crystal; symmetry; theory; bulk modulus [GPa]
LaMg2AuGe; I4mm; ML-r²SCAN; 71